Surrogate-model predictions

ML-predicted r²SCAN+rVV10 predicts that face-centered cubic Pt (110) with a tetragonal YB4 (110) overlayer has a work of separation of 5.15 J/m².